Machine-learning estimates, not calculations

Within ML-r²SCAN, vacancy-assisted diffusion of substitutional tellurium on phosphorus sites in indium phosphide (InP) (neutral charge state) is found to have a migration barrier of 2.54 eV.